compound & symmetry & case & theory & remark & result \\
\hline
NaSr2ReN4 & P21/m & (10-2) surface, from the bulk band edges & ML-HSE06 & - & ionization potential 3.41 eV \\
Cs$_2$GaH$_5$ & I4$_1$/amd & - & ML-HSE06 & - & predicted band gap 4.30 eV \\
Y5Ni3 & P63/mcm & - & ML-r2SCAN, quasi-harmonic to first order & - & mean linear thermal expansion at 300 K by r2SCAN 12.9 10⁻⁶/K \\
Ag$_2$B$_2$GeSe$_6$ & Cc & - & ML-r2SCAN+rVV10 & - & formation energy -0.17 eV per atom \\
(100) Er$_6$Te$_2$S surface & P2$_1$/c & - & ML-r2SCAN & - & work function 3.15 eV \\
GaSiSbSe & R3m & - & ML-r2SCAN+rVV10 & - & hole mass 0.293 m_e \\
Nd$_4$SbTe$_3$ & I4/mmm & - & ML-r2SCAN+rVV10 & - & bulk modulus 64 GPa \\
CaTh$_2$GeSi$_4$ & Amm2 & - & ML-HSE06 & - & predicted band gap 0.00 eV \\
SiO$_2$/HfO$_2$ (amorphous, oxide dipole layer with Ta/U = 75/25) & - & - & ML-r2SCAN & a learned potential made the glass; this method failed a lab check; the HfO2 is largely crystalline & threshold shift -0.274 V \\
ordered K$_{0.5}$Li$_{0.5}$YbF$_4$ & Cmcm & - & ML-r2SCAN & without LO-TO splitting & highest zone-center phonon frequency 542 cm⁻¹ \\
C$_{14}$H$_9$ClN$_2$O$_2$ & P$\bar{1}$ & - & ML-HSE06 & - & electronic permittivity 3.16 \\
YRh$_5$ deposited on InGaP$_2$(001) & - & - & ML-r2SCAN with HSE06 band edges & this method failed a lab check & electron barrier 0.73 eV \\